These calculated values have been blurred a little, so none is exact

* BN (P63/mmc), migration of interstitial hydrogen, hexagonal, charge -1: approximate r2SCAN migration barrier (within the (0 0 1) plane) 0.46 eV
* α-Al2O3, F_O substitutional defect and the O monovacancy on neighbouring sites: approximate HSE06 binding energy associated with F_O(+1) + v_O(-1) → F_O–v_O(0) 1.29 eV
* HfO2 (Pca21), Al on Hf's site next to interstitial H: approximate HSE06 binding energy (positive if they attract) (Al_Hf(-1) + H_i(+1) → Al_Hf–H_i(0)) 1.31 eV